Throughout this document, values are a machine-learned model's estimates of what the named functional would produce, not calculations or measurements. Some random noise has been added.

The binding energy E_b for neutral defects (positive if bound) that estimated HSE06 assigns to zinc at a substitutional site neighboring boron at a substitutional site in diamond cubic Si (Fd3̄m, cubic) is 0.6 eV.
In this work, the binding energy (positive if they attract) (between neutral defects) for the W-vacancy pair (W<sub>i</sub>–Vac<sub>Si</sub>) in zincblende SiGe (F-43m, chemically ordered alloy) at the estimated HSE06 level is 2.09 eV.
For the complex formed when a single Li interstitial joins a complex of one vacancy and three N on adjoining lattice sites in diamond-cubic Ge (Fd-3m), the sequential binding energy (energy with which the preformed neutral cluster holds one further neutral interstitial) at the estimated HSE06 level of theory is 2.58 eV.
With exchange and correlation described by estimated HSE06, the pair binding energy for neutral pair from neutral constituents (isolated defects minus complex) for a pair made of interstitial Pt and a Pt substitutional in diamond-cubic Ge is 1.5 eV.
With the estimated HSE06 functional, the interstitial detachment energy (cost of moving the added interstitial far from the cluster, all species neutral) for an interstitial Mo atom held at a monovacancy with one Si substituted in its first shell in α-germanium works out to 3.4 eV.
Note that the estimated HSE06 sequential binding energy (energy with which the preformed neutral cluster holds one further neutral interstitial) for diamond-cubic Ge containing one Pd atom in an interstitial position attached to the C3V cluster is 3.2 eV.
